the orthorhombic Sc$_6$CoInSb(102) surface [No. 62] was studied in ML-DFT (r2SCAN), where its WF equals 3.42 eV.